# Output of a DFT surrogate for real and hypothetical materials (not first-principles results)

* Rb2BiPaO6 (space group Fm-3m, #225): ML-r2SCAN predicted band gap 1.88 eV
* Cu5As2O8 (space group P-1, #2): ML-r2SCAN+U predicted band gap 0.90 eV
* Ta9V9Ge2 (space group P2/m, #10): ML-r2SCAN predicted band gap 0.00 eV
* CsRb2SiTeI7 (space group P4mm, #99): ML-r2SCAN+rVV10 predicted band gap 1.05 eV
* ScAgTe2 (space group P2/m): ML-r2SCAN+rVV10 predicted band gap 0.41 eV
* Y2Ru3SnSe6 (space group C2/m, #12): ML-r2SCAN+rVV10 predicted band gap 0.00 eV
* Ba6(O2)7 (space group P2_1/m, #11): ML-r2SCAN predicted band gap 0.64 eV
* Bi2Ni2S5 (space group Cmc21): ML-r2SCAN+rVV10 predicted band gap 0.45 eV
* Sr2Y4In12Pd3Pt3 (space group R-3m, #166): ML-r2SCAN predicted band gap 0.00 eV
* Ba8O (space group Fm-3m, #225): ML-r2SCAN predicted band gap 0.00 eV
* LaTiN2 (space group P1, #1): ML-r2SCAN predicted band gap 0.00 eV
* YTe3 (space group Cmcm): ML-r2SCAN predicted band gap 0.00 eV